Calculated results with some random noise added

[approximate HSE06] 4H-SiC (P63mc), V_Si-F_i pair (remark: v_Si–F_i can rearrange into a lower defect): CBM-referenced depth of ε(-1/-2) = 0.14 eV
[approximate HSE06] corundum (Al2O3), La on Al's site next to Zn on Al's site (remark: the host may rearrange around La_Al–Zn_Al(+2)): binding energy (positive if they attract) (La_Al(+1) + Zn_Al(+1) → La_Al–Zn_Al(+2)) = 0.74 eV
[approximate r2SCAN] CaF2, interstitial Cu atom [+1], fluorite-type: migration barrier (in all three dimensions) = 1.12 eV
[approximate HSE06] monoclinic HfO2, indium at a hafnium site paired with lanthanum on the hafnium site (remark: the host may rearrange around In_Hf–La_Hf(+2); the host may rearrange around In_Hf–La_Hf(+1); a lower state of In_Hf–La_Hf(+1) may be missing): energy of the +2/+1 transition above the valence band top = -0.02 eV